Estimates, from a fitted model

ML-estimated forbidden gap [eV]
Sn0.99Ge0.01Se (Fm-3m), 0.41
Li0.85H0.15ZnN, 2.10
MnPdTeO6 (P-31c, no. 163), 1.34
Cu2CdGe0.94Sn0.06Se4, 1.21
InIBr6 (P21), 2.18
CdGa4NiSe8, 1.85
Ba4AlAgS6, 3.05
Pr4TiS4O4, 1.20